Estimated by a model fitted to DFT

hexagonal Tm(0001)/trigonal La2O3(0001) junction by estimated r2SCAN+rVV10 (remark: this method failed a lab check: work of separation) -> work of separation 1.77 J/m²
hexagonal SrPd5(11-21)/rhombohedral RhF3(01-12) junction by estimated r2SCAN+rVV10 (remark: this method failed a lab check: work of separation) -> work of separation 2.12 J/m²
orthorhombic ZrSi(010)/hexagonal La(0001) junction by estimated r2SCAN+rVV10 -> work of separation 2.37 J/m²
cubic C(110)/tetragonal AgInSe2(110) junction by estimated r2SCAN+rVV10 -> work of separation 1.54 J/m²
P63/mmc Mg(0001) on Pm-3m Ba3SnO(100) by estimated r2SCAN+rVV10 -> work of separation 0.99 J/m²
hexagonal TaGe2(10-11)/trigonal ZrTe2(0001) junction by estimated r2SCAN+rVV10 -> work of separation 0.61 J/m²
hexagonal Ti(10-10)/cubic NiSi2(110) junction by estimated r2SCAN+rVV10 -> work of separation 3.84 J/m²
Pm-3m ZrIr3(111) on R-3m B13C2(0001) by estimated r2SCAN+rVV10 -> work of separation 5.73 J/m²
cubic RuAl(111)/tetragonal CoPt(101) junction by estimated r2SCAN+rVV10 -> work of separation 3.83 J/m²
orthorhombic AuSn4(010)/orthorhombic SrNbO3(010) junction by estimated r2SCAN+rVV10 -> work of separation 1.17 J/m²
tetragonal TiSb2(110)/orthorhombic RuB2(001) junction by estimated r2SCAN+rVV10 -> work of separation 3.02 J/m²
orthorhombic K2Se3(010)/tetragonal ZrO2(001) junction by estimated r2SCAN+rVV10 -> work of separation 0.53 J/m²
cubic RuAl(110)/rhombohedral InSe(0001) junction by estimated r2SCAN+rVV10 (remark: this method failed a lab check: work of separation) -> work of separation 0.98 J/m²
cubic Pb(100)/tetragonal CaWO4(001) junction by estimated r2SCAN+rVV10 (remark: this method failed a lab check: work of separation) -> work of separation 0.34 J/m²
hexagonal Be(0001)/tetragonal WSi2(001) junction by estimated r2SCAN+rVV10 -> work of separation 2.48 J/m²
cubic V(100)/cubic PrPt2(111) junction by estimated r2SCAN+rVV10 -> work of separation 3.54 J/m²
cubic Li(110)/HfO2(001) (Pbca) junction by estimated r2SCAN+rVV10 (remark: this method failed a lab check: work of separation) -> work of separation 1.82 J/m²
P63/m Ti3Se4(10-10) on F-43m DyNiSb(110) by estimated r2SCAN+rVV10 (remark: this method failed a lab check: work of separation) -> work of separation 1.35 J/m²
Zr(0001) on CaSnO3(001) (orthorhombic perovskite structure) by estimated r2SCAN+rVV10 (remark: this method failed a lab check: a work of adhesion's change between two substrates) -> work of separation 4.68 J/m²
cubic Cu(100)/cubic K3AuO(110) junction by estimated r2SCAN+rVV10 (remark: this method failed a lab check: work of separation) -> work of separation 0.55 J/m²
rhombohedral Ni3S2(21-31)/monoclinic In6S7(001) junction by estimated r2SCAN+rVV10 (remark: this method failed a lab check: work of separation) -> work of separation 0.74 J/m²
Fd-3m ZrW2(110) on Fm-3m Th(110) by estimated r2SCAN+rVV10 -> work of separation 3.74 J/m²
cubic TbHg(100)/monoclinic As2Te3(100) junction by estimated r2SCAN+rVV10 (remark: this method failed a lab check: work of separation) -> work of separation 2.79 J/m²
hexagonal C(0001)/hexagonal CdSe(10-10) junction by estimated r2SCAN+rVV10 (remark: this method failed a lab check: work of separation) -> work of separation 0.24 J/m²
Pm-3m MgPd(110) on Imm2 Cu2SnTe3(010) by estimated r2SCAN+rVV10 -> work of separation 1.19 J/m²
cubic V3Sn(111)/cubic K2SnCl6(111) junction by estimated r2SCAN+rVV10 (remark: this method failed a lab check: work of separation) -> work of separation 1.89 J/m²
cubic ScAl3(110)/cubic Cu3TaTe4(100) junction by estimated r2SCAN+rVV10 (remark: this method failed a lab check: work of separation) -> work of separation 1.21 J/m²
orthorhombic Ni2Si(001)/tetragonal BaO2(001) junction by estimated r2SCAN+rVV10 (remark: this method failed a lab check: work of separation) -> work of separation 3.41 J/m²
TiN(001)/ScN(001) interface by estimated r2SCAN+rVV10 (remark: this method failed its lab check) -> work of separation 0.86 J/m²
orthorhombic SrZrO3(101)/rhombohedral NaInSe2(10-14) junction by estimated r2SCAN+rVV10 -> work of separation 1.09 J/m²
Rh(001)/SrMoO4(001) interface by estimated r2SCAN+rVV10 (remark: this method failed a lab check: a work of adhesion's change between two substrates) -> work of separation 0.97 J/m²
trigonal Ta2C(0001)/tetragonal TiAl(101) junction by estimated r2SCAN+rVV10 -> work of separation 4.56 J/m²